Neural-network predictions for real and hypothetical materials.

Compound  Symmetry  Functional  Shear modulus [GPa]
SiSnPbO6  No. 5  ML-DFT-PBEsol  72